# Surrogate-model predictions for possibly hypothetical materials

When a RhAs/β-Ga2O3(010) Schottky junction is calculated with ML-r²SCAN with HSE06 band edges (remark: this method failed a lab check), the n-type barrier height is 1.06 eV.
When a (11-20) slab of trigonal AgPd2Mg7 [P3m1] is calculated with ML-RPBE, the RPBE adsorption energy of H is -0.17 eV.